Estimated by a model fitted to DFT

1. Ta3Al2C(110)/Pd3Sn(110) junction: estimated r2SCAN+rVV10 work of separation 4.66 J/m^2
2. Fm-3m ScS(100) on P63/mmc LiO(0001): estimated r2SCAN+rVV10 (remark: this method failed a lab check: work of separation) work of separation 0.84 J/m^2
3. Ca4Bi2O(001)/MgS(100) junction: estimated r2SCAN+rVV10 work of separation 0.45 J/m^2
4. CoPt(001)/CuAlTe2(103) junction: estimated r2SCAN+rVV10 (remark: this method failed a lab check: work of separation) work of separation 2.47 J/m^2